Q: What does ML-RPBE give for the (101) surface plane of SrZnO2 (strontium zincate) [Pnma, No. 62]?
A: The DFT (RPBE) adsorption energy for F* is 0.5 eV.

Task: estimate the ML model of the study of adsorption in HSE06+D4 (starting from r²SCAN's structures) result for the Pb2Pa2O7 (20-1) surface [Cc, No. 9].
Answer: adsorption energy E_ads of H2O calculated using HSE06 with the D4 dispersion correction -1.0 eV

Task: estimate the ML-RPBE result for the TbFe2Al2B (101) surface [P4/mmm, No. 123].
Answer: DFT-RPBE OH adsorption energy -1.4 eV

Task: estimate the ML-r²SCAN result for the WAu5Bi6Sb6 (10-11) surface [P-3, No. 147].
Answer: r²SCAN ΔE_ads(H) -0.2 eV

Q: What does ML-BEEF-vdW, on RPBE's structures give for the (210) surface of ZrSi [Pnma]?
A: The H adsorption energy (BEEF-vdW) is -0.1 eV.

Q: What does an ML model of the study of adsorption in HSE06+D4 (starting from r²SCAN's structures) give for the (201) surface of Ru2SnSi [P4/mmm]?
A: The adsorption energy E_ads of OH calculated using HSE06 with the D4 dispersion correction is -0.2 eV.

Q: What does ML-r²SCAN give for the LaAgGa2 (10-11) surface [R-3m, No. 166]?
A: The r²SCAN ΔE_ads(Cl) is -2.3 eV.

Q: What does an ML model of the study of adsorption in HSE06 (starting from r²SCAN's structures) give for the Ga3W2Se7 (12-31) surface [P-6, No. 174]?
A: The HSE06 adsorption energy of OH is -0.1 eV.

Task: estimate the ML-r²SCAN result for the ErInSi (11-21) surface [P-62m, No. 189].
Answer: r²SCAN adsorption energy of CH3 0.2 eV

Task: estimate the ML-RPBE result for the (011) surface of BaGa2Te2Se2 [Cccm].
Answer: DFT (RPBE) adsorption energy for H* 0.8 eV

Task: estimate the ML-RPBE result for the Gd3NdO6 (110) surface [Cmc21, No. 36].
Answer: DFT (RPBE) adsorption energy for H* 0.7 eV

Task: estimate the ML-r²SCAN result for the (103) surface of ScNb2Al4 [I4/mmm].
Answer: r²SCAN ΔE_ads(F) -2.4 eV

Q: What does ML-RPBE give for the NaTlBi2 (113) surface [P4/mmm, No. 123]?
A: The DFT (RPBE) adsorption energy for O* is 0.8 eV.

Task: estimate the ML-r²SCAN result for the MnPtAl (210) surface [Pmma, No. 51].
Answer: r²SCAN ΔE_ads(H) -0.4 eV

Q: What does ML-RPBE give for the Pt5Zn3 (201) surface [Cmmm, No. 65]?
A: The DFT (RPBE) adsorption energy for H* is -0.4 eV.

Q: What does ML-r²SCAN give for the Zr2ScSi2 (20-1) surface [C2/m, No. 12]?
A: The r²SCAN ΔE_ads(N) is -2.0 eV.